Surrogate-model predictions

P63/mcm Y5Si3(10-10) on Pnma LaYO3(001) by ML-predicted r²SCAN+rVV10 (remark: this method failed a lab check: work of separation) -> work of separation 2.03 J/m²
cubic SrMg(111) grown on α-Mg$_{3}$Sb$_{2}$(0001) by ML-predicted r²SCAN+rVV10 (remark: this method failed a lab check: work of separation) -> work of separation 1.29 J/m²
triclinic Te$_{3}$SeO$_{8}$(001) grown on cubic GaN(100) by ML-predicted r²SCAN+rVV10 -> work of separation 0.95 J/m²
P63/mmc Ta2AlC(0001) on P63mc AlN(10-10) by ML-predicted r²SCAN+rVV10 (remark: this method failed a lab check: work of separation) -> work of separation 2.9 J/m²
Fm-3m Cu(110) on Fm-3m AgBr(110) by ML-predicted r²SCAN+rVV10 (remark: this method failed a lab check: work of separation) -> work of separation 1.52 J/m²
hexagonal NbN(10$\bar{1}$2) grown on hexagonal ZrB$_{2}$(10$\bar{1}$1) by ML-predicted r²SCAN+rVV10 -> work of separation 3.82 J/m²
rhombohedral RbIO$_{3}$(11$\bar{2}$0) grown on tetragonal CdZnTe$_{2}$(100) [zincblende (110)] by ML-predicted r²SCAN+rVV10 -> work of separation 0.58 J/m²
tetragonal YSi$_{2}$(101) grown on tetragonal SnO$_{2}$(100) by ML-predicted r²SCAN+rVV10 (remark: this method failed a lab check: work of separation) -> work of separation 2.68 J/m²